Quick answer: Y₂Cu₃CSO₆ has a room-temperature ML-estimated ionisation potential of 4.58 eV.